Calculated results with some random noise added

At the approximate HSE06 level, aluminum on the silicon site paired with an Al_Si substitution in zircon, ZrSiO4 (remark: the host may rearrange around Al_Si–Al_Si(+1)) shows a depth of the +1/0 level below the CBM of 6.43 eV.
At the approximate HSE06 level, a complex of the S_O substitutional defect and a vacant O site at nearest-neighbour separation in α-quartz SiO2 shows a transition level below conduction band (0/-1) of 0.55 eV.